Approximate values from a learned model for known or invented materials (not first-principles results).

1. Pd<sub>2</sub>Ge/InGaAs<sub>2</sub> (001) interface: ML-DFT-r2SCAN interface energy E<sub>int</sub> 0.8 J/m2
2. GdB<sub>6</sub>/AlGaN<sub>2</sub> (10-10) interface: ML-DFT-r2SCAN interface energy E<sub>int</sub> 1.5 J/m2
3. TiZn<sub>3</sub>/CdTe (001) interface: ML-DFT-r2SCAN interface energy E<sub>int</sub> 0.5 J/m2
4. ScRh<sub>3</sub>/F-terminated diamond (001) interface: ML-DFT-r2SCAN interface energy E<sub>int</sub> -2.4 J/m2
5. WSi2 on BeTe(110): ML-DFT-r2SCAN interface energy E<sub>int</sub> 2.2 J/m2
6. Er5Ga3 on AlP(001): ML-DFT-r2SCAN interface energy E<sub>int</sub> -0.6 J/m2
7. ScSi/CdZnTe<sub>2</sub> (001) interface: ML-DFT-r2SCAN interface energy E<sub>int</sub> 0.0 J/m2
8. NbIr3 on c-BN(110): ML-DFT-r2SCAN interface energy E<sub>int</sub> 4.2 J/m2
9. Ti<sub>3</sub>Ga/BeTe (110) interface: ML-DFT-r2SCAN interface energy E<sub>int</sub> 0.5 J/m2
10. ScGa on Ga2AsP(110): ML-DFT-r2SCAN interface energy E<sub>int</sub> -0.3 J/m2
11. Pt3Zn on Cd2SeTe(001): ML-DFT-r2SCAN interface energy E<sub>int</sub> 0.8 J/m2
12. YPb3 on Ge(001): ML-DFT-r2SCAN interface energy E<sub>int</sub> 0.2 J/m2
13. Hf2Ga3 on InAlAs2(001): ML-DFT-r2SCAN interface energy E<sub>int</sub> 0.6 J/m2
14. MgAg/4H-SiC (000-1) interface: ML-DFT-r2SCAN interface energy E<sub>int</sub> 1.8 J/m2
15. NbSn<sub>2</sub>/AlP (001) interface: ML-DFT-r2SCAN interface energy E<sub>int</sub> 1.1 J/m2
16. Pd3B on ZnTe(110): ML-DFT-r2SCAN interface energy E<sub>int</sub> 0.6 J/m2
17. Sc/Ga<sub>2</sub>AsSb (110) interface: ML-DFT-r2SCAN interface energy E<sub>int</sub> -2.8 J/m2
18. HfAl<sub>3</sub>/O-terminated diamond (111) interface: ML-DFT-r2SCAN interface energy E<sub>int</sub> -5.8 J/m2
19. PtTe2 on GaAs(110): ML-DFT-r2SCAN interface energy E<sub>int</sub> 0.6 J/m2
20. Ti<sub>4</sub>P<sub>3</sub>/F-terminated diamond (110) interface: ML-DFT-r2SCAN interface energy E<sub>int</sub> -3.5 J/m2
21. WGe2 on AlGaAs2(001): ML-DFT-r2SCAN interface energy E<sub>int</sub> 1.4 J/m2
22. TiB2 on InGaAs2(110): ML-DFT-r2SCAN interface energy E<sub>int</sub> 2.2 J/m2
23. Sr<sub>5</sub>Ge<sub>3</sub>/InGaP<sub>2</sub> (001) interface: ML-DFT-r2SCAN interface energy E<sub>int</sub> -0.8 J/m2
24. Pd<sub>3</sub>P/Si (110) interface, with As segregated at the interface: ML-DFT-r2SCAN interface energy E<sub>int</sub> 0.1 J/m2
25. La<sub>2</sub>Ni<sub>3</sub>/InAlP<sub>2</sub> (110) interface: ML-DFT-r2SCAN interface energy E<sub>int</sub> -1.8 J/m2
26. NbAu<sub>2</sub>/GaSb (001) interface: ML-DFT-r2SCAN interface energy E<sub>int</sub> 0.9 J/m2
27. ZrBi on AlGaN2(0001): ML-DFT-r2SCAN interface energy E<sub>int</sub> 0.6 J/m2
28. Nb/β-Ga<sub>2</sub>O<sub>3</sub> (001) interface: ML-DFT-r2SCAN interface energy E<sub>int</sub> -1.2 J/m2
29. CuAl<sub>2</sub>/BP (001) interface: ML-DFT-r2SCAN interface energy E<sub>int</sub> 1.2 J/m2
30. V3Pd on O-terminated diamond(111): ML-DFT-r2SCAN interface energy E<sub>int</sub> -5.1 J/m2
31. NbGa<sub>3</sub>/Ge (111) interface: ML-DFT-r2SCAN interface energy E<sub>int</sub> 1.1 J/m2
32. K/O-terminated diamond (001) interface: ML-DFT-r2SCAN interface energy E<sub>int</sub> -2.7 J/m2